Surrogate-model predictions

Q: What does ML-hybrid DFT (HSE06) give for F on C's site next to interstitial Mn in 4H-SiC (P63mc) (remark: shallow levels aren't counted)?
A: The trap depth Ec − Et (-1/0) is 0.13 eV.

Task: estimate the surrogate hybrid DFT (HSE06) result for a Nb atom occupying a Hf lattice site paired with an interstitial Mn atom in monoclinic HfO2 (remark: shallow levels aren't counted).
Answer: trap depth Ec − Et (+2/+3) 3.29 eV

Q: What does ML-estimated hybrid DFT (HSE06) give for Ag on a lattice site paired with P on a lattice site in diamond (C) (remark: shallow levels aren't counted)?
A: The trap depth Ec − Et (-1/0) is 2.6 eV.

Q: What does ML-estimated hybrid DFT (HSE06) give for Ga on Ge's site next to S on Si's site in zinc-blende SiGe (F-43m) (an ordered alloy) (remark: shallow levels aren't counted)?
A: The trap depth Ec − Et (0/+1) is 0.28 eV.